- NiRe3 (P6_3/mmc): ML-r2SCAN+rVV10 predicted band gap 0.0 eV
- Si0.09375Ge0.90625/Si0.1875Ge0.6875Sn0.125 on Si0.5Ge0.5(001): ML-HSE06 + spin-orbit coupling (remark: this method failed a lab check) electron barrier from the first layer into the second -0.1 eV
- Mn2Ge3O8 (C2/m), (001) slab: an ML model of the study of adsorption in HSE06+D4 (starting from r2SCAN's structures) adsorption energy of NH3 by HSE06+D4 -1.2 eV
- AlMn2SbO6 (R3): ML-r2SCAN+U formation energy -2.3 eV/atom
- a-Cr0.16Sb0.13Se0.71: ML-r2SCAN with HSE06's shift (remark: a learned potential made the glass; this method failed a lab check) predicted Tauc gap 1.3 eV
- V6TiO17 (C2/m), O vacancy hopping, ion charge: -2, path: the easiest: ML-HSE06 on a learned potential's paths migration barrier 0.8 eV
- Cl in Al at 750 K: ML-r2SCAN free energy of segregation to grain boundaries -1.4 eV
- BaSn0.25Ti0.75O3/AgTaO3 on BaSnO3(001): an ML model of a dielectric-dependent hybrid + spin-orbit coupling (remark: this method failed a lab check) hole barrier from the first layer into the second -0.4 eV
- film of rhombohedral NaLuS2(0001) on tetragonal BaAu2O4(112): ML-r2SCAN+rVV10 with HSE06 band edges valence offset (film less substrate) 0.8 eV
- Rb4SiTe4 (P4_2/n): ML-r2SCAN electronic permittivity 4.1
- K3NaCu2Te2S (Cmcm), (130) surface: ML-r2SCAN surface energy 0.2 J/m2
- In2LiS3Cl (Ima2): ML-r2SCAN+rVV10 predicted band gap 2.1 eV
- a-Ga0.03Ge0.15As0.34Te0.48: ML-r2SCAN+D3 (remark: a learned potential made the glass) predicted gap without tail states 1.0 eV
- Mn2Ta2C3 (R-3m), (0001) slab: ML-PBEsol work function 4.4 eV
- Ga in Ag at 750 K: ML-r2SCAN free energy of segregation to grain boundaries -0.2 eV
- film of orthorhombic BaZnF4(010) on hexagonal ZnS(10-10) [4H polytype]: ML-r2SCAN+rVV10 (remark: this method failed a lab check) work of separation 0.5 J/m²